Estimated by a model fitted to DFT

Compound, Space group, System, Method, Result
4H-SiC, -, "Se_C substitution next to an extra, interstitial hydrogen atom", ML-predicted HSE06, neutral complex dissociation energy 2.39 eV
cubic Sc2O3, Ia-3, nearest-neighbour configuration of substitutional La on the Sc site and the Ti-on-Sc substitution, surrogate HSE06, binding energy evaluated at mid-gap 0.21 eV
β-Si3N4, -, Be substituting for Si and B occupying one Si site side by side, surrogate HSE06, fixed-charge binding energy (q = -3) -1.24 eV
alpha-quartz SiO2, -, Be replacing Si paired with a vanadium interstitial defect, ML-hybrid DFT (HSE06), pair binding energy for (Be_Si-vanadium_i)× from Be_Si′′ + vanadium_i•• (positive if bound) 4.3 eV
zinc-blende ZnS, F-43m, Mg at a site normally held by Zn as a nearest neighbour of Be at a site normally held by Zn, ML-HSE06, defect-pair binding energy for Be_Zn(+1) + Mg_Zn(0) → Be_Zn–Mg_Zn(+1) 0.09 eV
monoclinic HfO2, P21/c, complex of Ti occupying one Hf site and one Se atom in place of a host O atom at nearest-neighbour separation, ML-predicted HSE06, binding energy associated with Se_O(+6) + Ti_Hf(0) → Se_O–Ti_Hf(+6) 1.13 eV
"Hf0.5Zr0.5O2 in hafnia's polar orthorhombic form, with Hf and Zr in alternate (001) planes", -, first-neighbour pair formed by Ca substituting for Zr and Ge substituting for Zr, ML-predicted HSE06, binding energy of the -2 complex 0.31 eV
diamond-cubic Ge, Fd-3m, nearest-neighbor pair of interstitial H and interstitial C, ML-HSE06, complex binding energy with E_F at the valence band's top 1.74 eV
hafnon (HfSiO4), -, B occupying one Si site in the first coordination shell of the Sr_Hf substitutional defect, ML-estimated HSE06, neutral complex dissociation energy 1.43 eV
α-Al2O3, R-3c, one In atom in place of a host Al atom next to Re on the Al sublattice, ML-predicted HSE06, binding energy (positive if they attract) (Fermi level at the conduction band's bottom) 0.04 eV
monoclinic ZrO2, -, nearest-neighbour configuration of a single In atom replacing Zr and the Ga_Zr substitutional defect, ML-HSE06, reaction energy gain for Ga_Zr(0) + In_Zr(0) → Ga_Zr–In_Zr(0) 1.36 eV
"In0.5Ga0.5As, with In and Ga in alternate (001) planes (the real alloy is mostly random)", -, Mg on In's site next to Nb on In's site, ML-HSE06, binding energy (positive if they attract) (between neutral defects) 0.5 eV
rutile GeO2, -, Si_Ge substitution beside B in place of one Ge atom, ML-HSE06, binding energy (positive if they attract) (B_Ge(-1) + Si_Ge(0) → B_Ge–Si_Ge(-1)) 0.07 eV
zinc-blende InP, -, As_In-F_P pair, ML-estimated HSE06, binding energy (positive if they attract) (between neutral defects) 1.53 eV
sphalerite ZnSe, -, Sb occupying one Zn site immediately neighbouring substitutional Cl on the Se site, estimated HSE06, "binding energy, neutral complex from neutral partners 1.37 eV"
2H-WSe2, -, one H atom in an interstitial position as a nearest neighbour of one Be atom in an interstitial position, surrogate HSE06, binding energy for Be_i(+1) + H_i(0) → Be_i–H_i(+1) 0.95 eV
zinc-blende SiGe, F-43m, "nearest-neighbor pair of a vacancy on the Ge site and a Mg_Ge substitution, an ordered alloy", ML-predicted HSE06, binding energy of the complex formed via Mg_Ge(0) + v_Ge(0) → Mg_Ge–v_Ge(0) 1.47 eV
bixbyite In2O3, Ia-3, Li_In-Li_i pair, surrogate HSE06, "energy lowering upon pairing, Li_In(-2) + Li_i(+1) → Li_In–Li_i(-1) 1.53 eV"
diamond cubic Si, Fd-3m, nearest-neighbour configuration of the Be interstitial and the C-on-Si substitution, ML-HSE06, fixed-charge binding energy (q = 0) 0.54 eV
wurtzite ZnO, -, B on Zn's site next to Ti on Zn's site, estimated HSE06, binding energy (positive if they attract) (B_Zn(+1) + Ti_Zn(+1) → B_Zn–Ti_Zn(+2)) -0.32 eV
β-Ga2O3, -, complex of interstitial F and the Cr interstitial at nearest-neighbour separation, ML-predicted HSE06, charge-conserving binding energy for Cr_i(+1) + F_i(-1) → Cr_i–F_i(0) 0.75 eV
wurtzite AlN, -, Fe on Al's site next to Sc on Al's site, surrogate HSE06, charge-neutral pair binding energy 0.05 eV
InGaZnO4, P2/m, "Re_Zn-In_i pair, an ordered alloy", ML-predicted HSE06, binding energy with the Fermi level at the valence band's top -3.46 eV
zinc-blende GaAs, F-43m, one Y atom in place of a host Ga atom and Be at a site normally held by Ga on neighbouring sites, ML-predicted HSE06, binding energy evaluated at the conduction band's bottom 0.13 eV
wurtzite GaN, -, nearest-neighbour pair of the C-on-Ga substitution and the K_i defect, ML-predicted HSE06, energy gain upon C_Ga(+1) + K_i(+1) + 2 e⁻ → C_Ga–K_i(0) 1.05 eV
α-SnO, -, Cl_O-F_O pair, surrogate HSE06, binding energy of the complex formed via Cl_O(+1) + F_O(+1) → Cl_O–F_O(+2) -0.12 eV